Machine-learning estimates for possibly hypothetical materials (not calculations):

With ML-DFT (r2SCAN), we obtain for Ba2LaAg7 in #115 a crystal binding energy relative to isolated atoms of 3.01 eV per atom.